Machine-learning estimates, not calculations

HfZrO4 [Pc], vacant Zr site paired with a F_i interstitial, an ordered alloy | ML-HSE06 | binding energy with the Fermi level at the host's own trapped hole's level: 1.57 eV
monoclinic HfO2 [P21/c], Fe on Hf's site next to Nb on Hf's site | ML-HSE06 | E_B (neutral): 2.94 eV
rock-salt MgO, single Sr atom replacing Mg and Y substituting for Mg side by side | estimated HSE06 | binding energy (positive if they attract) (Fermi level at the valence band's top): -0.24 eV
4H-SiC, substitutional S on the C site in the first coordination shell of Sb substituting for Si | estimated HSE06 | binding energy (positive if they attract) (between neutral defects): 0.65 eV
wurtzite GaN, Fe_i interstitial beside a Mo_Ga substitution | estimated HSE06 | binding energy for Mo_Ga(0) + Fe_i(+1) → Mo_Ga–Fe_i(+1): 0.79 eV
β-Ga2O3, Lu on Ga's site next to Zn on Ga's site | estimated HSE06 | defect-pair binding energy for Lu_Ga(0) + Zn_Ga(-1) → Lu_Ga–Zn_Ga(-1): 0.07 eV
sapphire (Al2O3), 1NN complex of the C_Al substitutional defect with the Te_O substitutional defect | ML-estimated HSE06 | stabilization energy of the pair in C_Al(0) + Te_O(0) → C_Al–Te_O(0): 2.35 eV
InGaZnO4 [P2/m], Nb occupying one In site and the Ga monovacancy side by side, an ordered alloy | ML-predicted HSE06 | binding energy (positive if they attract) (Nb_In(+2) + v_Ga(-3) → Nb_In–v_Ga(-1)): 2.17 eV
α-quartz SiO2, first-neighbour pair formed by one Cu atom in an interstitial position and the Cu interstitial | ML-estimated HSE06 | binding energy for all-neutral constituents: 3.8 eV
ZnTe [F-43m], Cl substituting for Te and a single C atom replacing Te on neighbouring sites | ML-estimated HSE06 | binding energy (positive if they attract) (C_Te(0) + Cl_Te(+1) → C_Te–Cl_Te(+1)): 0.27 eV
wurtzite ZnO, Ga replacing a Zn atom next to a Ta_Zn substitution | surrogate HSE06 | binding energy (positive if they attract) (Ga_Zn(+1) + Ta_Zn(+3) → Ga_Zn–Ta_Zn(+4)): -1.26 eV
wurtzite AlN, Zr on the Al sublattice and Sc occupying one Al site side by side | surrogate HSE06 | fixed-charge binding energy (q = -1): 0.58 eV
germanium, nearest-neighbour configuration of Cl at an interstitial site and one In atom in place of a host Ge atom | surrogate HSE06 | binding energy of the complex formed via In_Ge(-1) + Cl_i(+1) → In_Ge–Cl_i(0): 0.59 eV
rutile SnO2, single Ta atom replacing Sn directly beside the Ta-on-Sn substitution | ML-HSE06 | binding energy for Ta_Sn(+1) + Ta_Sn(+1) → Ta_Sn–Ta_Sn(+2): -0.21 eV
cubic Y2O3 [Ia-3], single N interstitial as a nearest neighbour of substitutional Si on the Y site | surrogate HSE06 | binding energy (positive if they attract) (Si_Y(-1) + N_i(-3) → Si_Y–N_i(-4)): 0.54 eV
hexagonal La2O3 [P-3m1], Hf on the La site paired with a Hf_La substitution | estimated HSE06 | E_B (neutral): 0.53 eV
Cu2O [Pn-3m], nearest-neighbor pair of tellurium at an oxygen site and chlorine substituting for oxygen | surrogate HSE06 | binding energy for E_F pinned at the conduction band's bottom: 0.05 eV
zinc-blende GaP [F-43m], vacant P site immediately neighbouring an interstitial Li atom | ML-predicted HSE06 | stabilization energy of the pair in v_P(+1) + Li_i(+1) → v_P–Li_i(+2): 0.15 eV
monoclinic ZrO2, La on Zr's site next to interstitial O | estimated HSE06 | binding energy (positive if they attract) (La_Zr(-1) + O_i(0) → La_Zr–O_i(-1)): 0.49 eV
zinc-blende SiGe [F-43m], interstitial Be next to interstitial F, an ordered alloy | estimated HSE06 | binding energy for Be_i(+2) + F_i(-1) → Be_i–F_i(+1): 1.22 eV
cubic BN, nearest-neighbour pair of the H_i defect and the Cr_i defect | ML-HSE06 | binding energy for Cr_i(+2) + H_i(+1) → Cr_i–H_i(+3): -0.73 eV
CaF2 [Fm-3m], complex of a F interstitial and an extra, interstitial K atom | ML-estimated HSE06 | binding energy (positive if they attract) (F_i(-1) + K_i(+1) → F_i–K_i(0)): 0.77 eV
ceria (CeO2), Ga_Ce-K_i pair | surrogate HSE06 | defect-pair binding energy for Ga_Ce(-1) + K_i(+1) → Ga_Ce–K_i(0): 0.78 eV
diamond cubic Si [Fd-3m], Ag on Si's site next to interstitial vanadium (V, which isn't a vacancy) | surrogate hybrid DFT (HSE06) | pair binding energy (E_F at midgap, energy cost of separating the pair): 1.63 eV